{"formula": "Pd7Er4Ge6", "sg": "P-62m, #189", "xc": "ML-r2SCAN meta-GGA", "electrical resistivity at 300 K [μΩ·cm]": 56}
{"formula": "BePbZr2B5", "sg": "P3m1, #156", "xc": "ML-r2SCAN meta-GGA", "electrical resistivity at 300 K [μΩ·cm]": 12}
{"formula": "AgBa2TeO6", "sg": "Fm-3m, #225", "xc": "ML-DFT (PBEsol)", "electrical resistivity at 300 K [μΩ·cm]": 42}
{"formula": "AlDyGe", "sg": "Cmcm, #63", "xc": "ML-DFT (PBEsol)", "electrical resistivity at 300 K [μΩ·cm]": 18}
{"formula": "Mn2ScCP", "sg": "Cmcm, #63", "xc": "ML-r2SCAN meta-GGA", "electrical resistivity at 300 K [μΩ·cm]": 64}
{"formula": "RhTi4C2", "sg": "Cmcm, #63", "xc": "ML-r2SCAN meta-GGA", "electrical resistivity at 300 K [μΩ·cm]": 39}
{"formula": "Ta2Pd2C3", "sg": "C2/m, #12", "xc": "ML-r2SCAN meta-GGA", "electrical resistivity at 300 K [μΩ·cm]": 44}
{"formula": "Ni2GeAs", "sg": "P-6m2", "xc": "ML-r2SCAN meta-GGA", "electrical resistivity at 300 K [μΩ·cm]": 12}
{"formula": "Fe4PtSi", "sg": "P-6m2, #187", "xc": "ML-r2SCAN meta-GGA", "electrical resistivity at 300 K [μΩ·cm]": 23}
{"formula": "Al8Fe4Ho", "sg": "I4/mmm, #139", "xc": "ML-r2SCAN meta-GGA", "electrical resistivity at 300 K [μΩ·cm]": 22}
{"formula": "Mo3Ti2C4", "sg": "C2/m, #12", "xc": "ML-r2SCAN meta-GGA", "electrical resistivity at 300 K [μΩ·cm]": 54}
{"formula": "Zr3ZnB5", "sg": "P-62m", "xc": "ML-r2SCAN meta-GGA", "electrical resistivity at 300 K [μΩ·cm]": 16}
{"formula": "Ti2F2C", "sg": "R-3m, #166", "xc": "ML-r2SCAN meta-GGA", "electrical resistivity at 300 K [μΩ·cm]": 55}
{"formula": "SnTa2", "sg": "I4/mcm, #140", "xc": "ML-PBEsol + SOC", "electrical resistivity at 300 K [μΩ·cm]": 84}
{"formula": "ScSbO2", "sg": "P-6m2, #187", "xc": "ML-DFT (PBEsol)", "electrical resistivity at 300 K [μΩ·cm]": 13}
{"formula": "Au4CuPd7", "sg": "P-1, #2", "xc": "ML-r2SCAN meta-GGA", "electrical resistivity at 300 K [μΩ·cm]": 9}
{"formula": "TiHfS2", "sg": "P4/mmm, #123", "xc": "ML-r2SCAN meta-GGA", "electrical resistivity at 300 K [μΩ·cm]": 41}
{"formula": "WRhTiHfY3", "sg": "Imma, #74", "xc": "ML-r2SCAN meta-GGA", "electrical resistivity at 300 K [μΩ·cm]": 85}
{"formula": "Ni7Co3Fe21Y", "sg": "P2/m, #10", "xc": "ML-DFT (PBEsol)", "electrical resistivity at 300 K [μΩ·cm]": 11}
{"formula": "Nb3Ba2SbP2", "sg": "P4/m, #83", "xc": "ML-DFT (PBEsol)", "electrical resistivity at 300 K [μΩ·cm]": 67}
{"formula": "Co2Pt", "sg": "Immm, #71", "xc": "ML-DFT (PBEsol)", "electrical resistivity at 300 K [μΩ·cm]": 3.8}
{"formula": "Mn3Nb2", "sg": "Cmcm, #63", "xc": "ML-r2SCAN meta-GGA", "electrical resistivity at 300 K [μΩ·cm]": 78}
{"formula": "SiP3Ru2", "sg": "P4/nmm, #129", "xc": "ML-r2SCAN meta-GGA", "electrical resistivity at 300 K [μΩ·cm]": 33}
{"formula": "Fe4TmB", "sg": "P6/mmm, #191", "xc": "ML-DFT (PBEsol)", "electrical resistivity at 300 K [μΩ·cm]": 31}
{"formula": "Ti6N2Sn", "sg": "P-62m, #189", "xc": "ML-r2SCAN meta-GGA", "electrical resistivity at 300 K [μΩ·cm]": 52}
{"formula": "La2Ag3Sn5", "sg": "P4mm", "xc": "ML-r2SCAN meta-GGA", "electrical resistivity at 300 K [μΩ·cm]": 41}
{"formula": "Ru12Zr2P7", "sg": "P-6, #174", "xc": "ML-r2SCAN meta-GGA", "electrical resistivity at 300 K [μΩ·cm]": 124}
{"formula": "Au2Pt3Bi5Sm5", "sg": "P-43m, #215", "xc": "ML-r2SCAN meta-GGA", "electrical resistivity at 300 K [μΩ·cm]": 63}
{"formula": "URhGe", "sg": "Pnma, #62", "xc": "ML-r2SCAN meta-GGA", "electrical resistivity at 300 K [μΩ·cm]": 158}
{"formula": "HfTm2Se4", "sg": "Cmmm, #65", "xc": "ML-r2SCAN meta-GGA", "electrical resistivity at 300 K [μΩ·cm]": 49}
{"formula": "L12 Pt3V", "xc": "ML-r2SCAN meta-GGA", "electrical resistivity at 300 K [μΩ·cm]": 17}
{"formula": "RhPd2Sb", "sg": "P4/mmm, #123", "xc": "ML-r2SCAN meta-GGA", "electrical resistivity at 300 K [μΩ·cm]": 33}